ML estimates for real and hypothetical materials (not calculations).

We ran ML-HSE06 + spin-orbit coupling on the GaAs/Ga0.625In0.375P heterojunction, coherently strained to (001)-oriented Al0.5625Ga0.4375P (remark: this method failed a lab check) and found that its conduction band offset of the second layer with respect to the first layer is 0.01 eV.
We ran ML-HSE06 + spin-orbit coupling on In0.75Ga0.25Sb/In0.375Al0.625As0.5Sb0.5 on InAs(001) (remark: this method failed a lab check) and found that its conduction band offset of the second layer with respect to the first layer is 0.29 eV.
When the GaAs/AlSb0.4375As0.5625 heterojunction, coherently strained to (001)-oriented AlAs0.25P0.75 is calculated with ML-HSE06 + spin-orbit coupling (remark: this method failed a lab check), the conduction band offset of the second layer with respect to the first layer is -0.36 eV.
We ran ML-HSE06 + spin-orbit coupling on GaP0.6875Sb0.3125/In0.3125Ga0.6875As on ZnSe(001) (remark: this method failed a lab check) and found that its conduction band offset of the second layer with respect to the first layer is -0.61 eV.
We ran ML-HSE06 + spin-orbit coupling on the Ga0.25In0.75P/InP heterojunction, coherently strained to (001)-oriented AlSb (remark: this method failed a lab check) and found that its conduction band offset of the second layer with respect to the first layer is 0.04 eV.
We ran ML-HSE06 + spin-orbit coupling on the AlP0.125As0.875/Ge0.9375Si0.0625 heterojunction, coherently strained to (001)-oriented GaAs (remark: this method failed a lab check) and found that its conduction band offset of the second layer with respect to the first layer is 0.08 eV.
When AlP/Al0.0625Ga0.9375As0.1875P0.8125 on AlAs0.5P0.5(001) is calculated with ML-HSE06 + spin-orbit coupling (remark: this method failed a lab check), the conduction band offset of the second layer with respect to the first layer is 0.50 eV.
We ran ML-HSE06 + spin-orbit coupling on the InP/GaSb0.6875As0.3125 heterojunction, coherently strained to (001)-oriented InP (remark: this method failed a lab check) and found that its conduction band offset of the second layer with respect to the first layer is 0.26 eV.
We ran ML-HSE06 + spin-orbit coupling on Al0.4375Ga0.5625As0.3125P0.6875/AlP on GaAs(001) (remark: this method failed a lab check) and found that its conduction band offset of the second layer with respect to the first layer is -0.38 eV.
We ran ML-HSE06 + spin-orbit coupling on In0.5Al0.125Ga0.375As0.6875P0.3125/In0.125Ga0.875As0.375Sb0.625 on GaAs0.5Sb0.5(110) (remark: this method failed a lab check) and found that its conduction band offset of the second layer with respect to the first layer is 0.33 eV.
When InAs0.4375P0.5625/Al0.6875Ga0.3125As0.25Sb0.75 on InAs(001) is calculated with ML-HSE06 + spin-orbit coupling (remark: this method failed a lab check), the conduction band offset of the second layer with respect to the first layer is 1.03 eV.
We ran ML-HSE06 + spin-orbit coupling on the Ga0.5In0.5P/Ga0.375Al0.625As heterojunction, coherently strained to (001)-oriented Al0.625Ga0.375As (remark: this method failed a lab check) and found that its conduction band offset of the second layer with respect to the first layer is 0.16 eV.
We ran ML-HSE06 + spin-orbit coupling on the Ga0.875In0.125As/In0.125Al0.375Ga0.5As0.4375P0.5625 heterojunction, coherently strained to (001)-oriented GaP (remark: this method failed a lab check) and found that its conduction band offset of the second layer with respect to the first layer is 0.00 eV.
When the AlAs/In0.1875Al0.5Ga0.3125As heterojunction, coherently strained to (001)-oriented GaAs is calculated with ML-HSE06 + spin-orbit coupling (remark: this method failed a lab check), the conduction band offset of the second layer with respect to the first layer is 0.17 eV.
When the In0.5625Al0.4375As0.4375Sb0.5625/GaSb heterojunction, coherently strained to (110)-oriented GaSb is calculated with ML-HSE06 + spin-orbit coupling (remark: this method failed a lab check), the conduction band offset of the second layer with respect to the first layer is 0.08 eV.
When In0.25Al0.25Ga0.5As/GaAs0.125Sb0.875 on AlP0.3125Sb0.6875(110) is calculated with ML-HSE06 + spin-orbit coupling (remark: this method failed a lab check), the conduction band offset of the second layer with respect to the first layer is 0.58 eV.